ML-r2SCAN meta-GGA gives Sc2Pd9Ga16 (Immm) an absorption of a small sphere in water (400 to 700 nm) of 14.3 μm²/μm³.
ML-r2SCAN+rVV10 predicts that La4AsS3 (Amm2) has an absorption of a small sphere in water (400 to 700 nm) of 16.9 μm²/μm³.
ML-r2SCAN meta-GGA gives Sr4BiP2 (I-42d) an absorption of a small sphere in water (400 to 700 nm) of 4.64 μm²/μm³.
ML-r2SCAN meta-GGA predicts that MnRu5 (R-3c) has an absorption of a small sphere in water (400 to 700 nm) of 6.38 μm²/μm³.
ML-r2SCAN meta-GGA predicts that Mg15Zr (P4/nmm) has an absorption of a small sphere in water (400 to 700 nm) of 7.90 μm²/μm³.
ML-r2SCAN meta-GGA gives BaCaAu2 (P4/mmm) an absorption of a small sphere in water (400 to 700 nm) of 31.5 μm²/μm³.
ML-r2SCAN meta-GGA gives Sc2Pt (R3m) an absorption of a small sphere in water (400 to 700 nm) of 18.1 μm²/μm³.
ML-r2SCAN meta-GGA predicts that Ag5InSn2 (I4/mmm) has an absorption of a small sphere in water (400 to 700 nm) of 12.9 μm²/μm³.
ML-r2SCAN meta-GGA predicts that W5IrCu2 (Pbam) has an absorption of a small sphere in water (400 to 700 nm) of 10.2 μm²/μm³.
ML-r2SCAN meta-GGA gives BaPdAu11 (C2/m) an absorption of a small sphere in water (400 to 700 nm) of 22.9 μm²/μm³.
ML-r2SCAN meta-GGA gives Zr2GeAsS2 (P-4m2) an absorption of a small sphere in water (400 to 700 nm) of 11.7 μm²/μm³.
ML-r2SCAN meta-GGA gives Hf3FeGe3 (C2/m) an absorption of a small sphere in water (400 to 700 nm) of 12.8 μm²/μm³.
ML-r2SCAN meta-GGA gives Ni3Sc4 (C2/m) an absorption of a small sphere in water (400 to 700 nm) of 16.1 μm²/μm³.
ML-r2SCAN meta-GGA gives NiFe3Ga2 (C2/m) an absorption of a small sphere in water (400 to 700 nm) of 17.2 μm²/μm³.
ML-r2SCAN meta-GGA predicts that BaInAg (P42/mmc) has an absorption of a small sphere in water (400 to 700 nm) of 27.4 μm²/μm³.
ML-r2SCAN meta-GGA predicts that SrCaMgGa (F-43m) has an absorption of a small sphere in water (400 to 700 nm) of 25.1 μm²/μm³.